beryllium sulfide BeS3 (#11), (001)-oriented surface, from the bulk band edges / ML-r2SCAN+rVV10 / electron affinity 4.18 eV
S3 Si1 Sr1 (#12), (11-1)-oriented surface, from the bulk band edges / ML-HSE06 / electron affinity 2.71 eV
strontium palladium fluoride SrPdF4 (#140), (001)-oriented surface, from the bulk band edges / ML-r2SCAN / electron affinity 5.20 eV
AlSbO4 (aluminum antimonate) (#65), (010)-oriented surface, from the bulk band edges / ML-r2SCAN / electron affinity 5.77 eV
B2 O6 Sr1 Zr1 (#167), (21-31)-oriented surface, from the bulk band edges / ML-r2SCAN / electron affinity 2.10 eV
Li5 N11 Si6 Zn1 (#76), (102)-oriented surface, from the bulk band edges / ML-HSE06 / electron affinity 1.59 eV
cesium magnesium tin selenide Cs2MgSnSe4 (#82), (103)-oriented surface, from the bulk band edges / ML-r2SCAN+rVV10 / electron affinity 3.08 eV
NiMoO4 (nickel molybdate) (#13), (111)-oriented surface, from the bulk band edges / ML-HSE06 / electron affinity 4.70 eV
AgZn2InO4 (I-42m), (110) surface, from the bulk band edges / ML-r2SCAN / electron affinity 5.63 eV
Al2 Ca1 Fe1 Ni1 O10 (#2), (101)-oriented surface, from the bulk band edges / ML-HSE06 / electron affinity 5.24 eV
Ca1 O5 Si2 (#55), (010)-oriented surface, from the bulk band edges / ML-r2SCAN / electron affinity 1.54 eV
zirconium tungsten oxide ZrWO4 (#52), (010)-oriented surface, from the bulk band edges / ML-HSE06 / electron affinity 3.44 eV
copper palladium rhodium sulfide CuPdRhS4 (#74), (013)-oriented surface, from the bulk band edges / ML-HSE06 / electron affinity 5.20 eV
strontium tungsten oxide Sr2WO4 (#15), (010)-oriented surface, from the bulk band edges / ML-r2SCAN+U / electron affinity 1.08 eV
C3H8Cl5N2LiO2Os (#2), (100)-oriented surface, from the bulk band edges / ML-HSE06 / electron affinity 4.88 eV
melilite-type Ba2CoSi2O7, (100)-oriented surface, from the bulk band edges / ML-r2SCAN+U / electron affinity 1.61 eV
RbCdF3 (Pm-3m), (210) surface, from the bulk band edges / ML-HSE06 / electron affinity 2.00 eV
hafnium nickel tungsten sulfide HfNiW8S16 (#41), (031)-oriented surface, from the bulk band edges / ML-r2SCAN / electron affinity 4.37 eV
O7 Se1 Te2 (#31), (230)-oriented surface, from the bulk band edges / ML-HSE06 / electron affinity 3.80 eV
SeO3 (selenium trioxide) (#19), (001)-oriented surface, from the bulk band edges / ML-r2SCAN / electron affinity 7.36 eV
Ca2 F1 Sb1 (#166), (0001)-oriented surface, from the bulk band edges / ML-HSE06 / electron affinity 1.74 eV
F6 Te1 Zn1 (#148), (11-20)-oriented surface, from the bulk band edges / ML-HSE06 / electron affinity 3.25 eV
CaMnP2O7 (Imma), (121) surface, from the bulk band edges / ML-r2SCAN / electron affinity 2.12 eV
manganese gold fluoride MnAuF9 (#147), (10-10)-oriented surface, from the bulk band edges / ML-r2SCAN+U / electron affinity 8.07 eV
C8H7ClO (#19), (001)-oriented surface, from the bulk band edges / ML-r2SCAN / electron affinity 2.53 eV
ordered In1.75Ga0.25Se5 (#8), (110)-oriented surface, from the bulk band edges / ML-HSE06 / electron affinity 4.29 eV
silver scandium telluride AgScTe2 (#8), (31-1)-oriented surface, from the bulk band edges / ML-r2SCAN / electron affinity 4.43 eV
magnesium plutonium selenide MgPuSe2 (#156), (11-20)-oriented surface, from the bulk band edges / ML-r2SCAN / electron affinity 3.43 eV
radium aluminum arsenide Ra3Al2As4 (#15), (001)-oriented surface, from the bulk band edges / ML-HSE06 / electron affinity 2.06 eV
Li2TiF6 (P42/mnm), (001) surface, from the bulk band edges / ML-r2SCAN / electron affinity 3.43 eV
Bi4 Er2 Ge3 Te12 (#97), (001)-oriented surface, from the bulk band edges / ML-r2SCAN+rVV10 (remark: 4f levels left out) / electron affinity 4.32 eV
Al1 O6 Sb3 (#4), (001)-oriented surface, from the bulk band edges / ML-HSE06 / electron affinity 2.22 eV